{"compound": "MgMnSn", "space_group": "P4/nmm, No. 129", "system": "pair of Mg_Mn and Mn_Mg antisite defects, charge: 0", "method": "ML-r2SCAN meta-GGA", "total energy change on exchanging the positions of two nearby atoms [eV]": 0.59}
{"compound": "SmMn6Ge6", "space_group": "P6/mmm, No. 191", "system": "pair of Ge_Mn and Mn_Ge antisite defects, charge: 0", "method": "ML-r2SCAN meta-GGA", "total energy change on exchanging the positions of two nearby atoms [eV]": 2.26}
{"compound": "Bi2MgPtO6", "space_group": "P2_1/c, No. 14", "system": "pair of Pt_Bi and Bi_Pt antisite defects, charge: 0", "method": "ML-r2SCAN meta-GGA", "total energy change on exchanging the positions of two nearby atoms [eV]": 2.89}
{"compound": "RuIr2", "space_group": "Cmcm", "system": "Ir and Ru on each other's sites, charge: 0", "method": "ML-r2SCAN meta-GGA", "total energy change on exchanging the positions of two nearby atoms [eV]": 0.18}
{"compound": "Nb14WGa", "space_group": "P4/mmm, No. 123", "system": "pair of W_Ga and Ga_W antisite defects, charge: 0", "method": "ML-r2SCAN meta-GGA", "total energy change on exchanging the positions of two nearby atoms [eV]": -0.14}
{"compound": "RaHfN2", "space_group": "P4/nmm, No. 129", "system": "pair of Ra_Hf and Hf_Ra antisite defects, charge: 0", "method": "ML-r2SCAN meta-GGA", "total energy change on exchanging the positions of two nearby atoms [eV]": 3.75}
{"compound": "Y2CaSe4", "space_group": "Fd-3m, No. 227", "system": "pair of Ca_Y and Y_Ca antisite defects, charge: 0", "method": "ML-r²SCAN+rVV10", "total energy change on exchanging the positions of two nearby atoms [eV]": 0.75}
{"compound": "Sr3Ti2O7", "space_group": "Fmm2, No. 42", "system": "pair of Sr_Ti and Ti_Sr antisite defects, charge: 0", "method": "ML-r2SCAN meta-GGA", "total energy change on exchanging the positions of two nearby atoms [eV]": 4.76}
{"compound": "LaCuAl3", "space_group": "I4mm, No. 107", "system": "pair of Al_Cu and Cu_Al antisite defects, charge: 0", "method": "ML-r2SCAN meta-GGA", "total energy change on exchanging the positions of two nearby atoms [eV]": 0.18}
{"compound": "Ge9Te5Pd5Pb5", "space_group": "Amm2, No. 38", "system": "pair of Ge_Pd and Pd_Ge antisite defects, charge: 0", "method": "ML-r2SCAN meta-GGA", "total energy change on exchanging the positions of two nearby atoms [eV]": 0.84}
{"compound": "Cd2SbN", "space_group": "Cmcm", "system": "Cd and Sb on each other's sites, charge: 0", "method": "ML-r2SCAN meta-GGA", "total energy change on exchanging the positions of two nearby atoms [eV]": 1.08}
{"compound": "Ac2TbV3O12", "space_group": "I4_1/a, No. 88", "system": "Tb–V exchange defect, charge: 0", "method": "ML-r²SCAN+U", "total energy change on exchanging the positions of two nearby atoms [eV]": 3.80}